About these data: all values are estimated by a machine-learned model of the named method and are neither calculated nor measured. Some random noise has been added.

The ML-estimated DFT-HSE06 number for the complex binding energy (isolated defects minus complex) for neutral pair from neutral constituents of the (Te_{P}–S_{P}) defect complex in 3C-GaP is about 0.4 eV.
Here the film-substrate work of separation (including relaxation, with the impurity remaining on the surface where it is more stable) for a layer of Ir (001) on a substrate of antifluorite-type Na2O (111) with C at 1/2 monolayer coverage sandwiched between them (remark: not checked against measurements) is given by ML-estimated DFT-r2SCAN as about 0.83 J/m2.
Evaluating the impurity-modified work of separation for the AgMg (110)/ZrO2 (111) (baddeleyite type) interface with O at a coverage of 1/3 ML (remark: this method failed a lab check: a work of adhesion's change between two substrates) with ML-estimated r2SCAN+rVV10 gives 2.0 J/m2.
ML-estimated r2SCAN+rVV10 relaxed film-substrate work of separation for the Ir (111)/wurtzite-type ZnO (10-10) boundary decorated with 4.0 atoms of H per square nanometre (remark: this method failed a lab check: a work of adhesion's change between two substrates): about 1.6 J/m2.
At the ML-estimated DFT-r2SCAN level, the segregation energy (negative when the best interface site is more stable than a site inside the semiconductor) for Nb at an interstitial site at the buried interface of CaGe-covered Si (110) (remark: an idealized interface) is -1.5 eV.
The film-substrate work of separation (including relaxation, with the impurity remaining on the surface where it is more stable) for Sr (111) bonded to Al-terminated 211 MAX-type V2AlC (0001) with 7.8 atoms/nm² of O in between (remark: not checked against measurements), according to ML-estimated DFT-r2SCAN, is 0.38 J/m2.
Question: For a complex of one vacancy and three Mg on adjoining lattice sites in diamond cubic Si after capturing an interstitial Ru atom (remark: all defects neutral), what is the interstitial trapping energy in ML-estimated DFT-HSE06? Answer: about 2.05 eV.
Within the ML-estimated r2SCAN+rVV10 approximation, the relaxed interfacial work of separation for Rh (111) deposited over 8.5 atoms/nm² of H on lithium niobate-type LiTaO3 (10-10) (remark: this method failed a lab check: a work of adhesion's change between two substrates) takes the value about 0.87 J/m2.
